Estimates, from a fitted model

LaSbTeSe$_{2}$ — ML-estimated electronic permittivity: 8.8
FeSi3P4 — ML-estimated thermal conductivity: 9 W/m·K
Co7Si3 (space group P63mc) — ML-estimated Vickers hardness: 16.2 gigapascals
KMoF7 — ML-estimated refractive index: 1.51
Er$_{2}$Sm$_{2}$Y$_{2}$Si$_{6}$O$_{21}$ (C2/m) — ML-estimated polycrystalline Young's modulus: 170 GPa
Mg$_{3}$PdPb$_{2}$F$_{18}$ — ML-estimated enthalpy of formation from the elements: -2.52 eV/atom
Ti$_{0.9}$Nb$_{0.1}$O$_{2}$ — ML-estimated band-gap energy: 3.0 electronvolts
TaRh (Pmma) — ML-estimated melting point: 2257 K
MoTiRu — ML-estimated shear modulus: 97 GPa
CaTi$_{3.9}$Fe$_{0.1}$Cu$_{3}$O$_{12}$ [Im$\bar{3}$] — ML-estimated linear thermal expansion coefficient: 12 10⁻⁶/K
LaCdNi — ML-estimated Debye θ: 210 K
Ba3NaTa0.6Nb0.4O6 (R-3c) — ML-estimated a-axis lattice constant: 10.0 Å
VSb — ML-estimated C44: 58 GPa
Ba0.95Cd0.05LiF2.8O0.1 — ML-estimated linear thermal expansion coefficient: 27 10⁻⁶/K
Li$_{2}$Ge$_{6}$O$_{13}$ — ML-estimated enthalpy of formation from the elements: -2.03 eV/atom
In$_{9}$Ga$_{4}$Sb$_{13}$ — ML-estimated band-gap energy: 0.08 electronvolts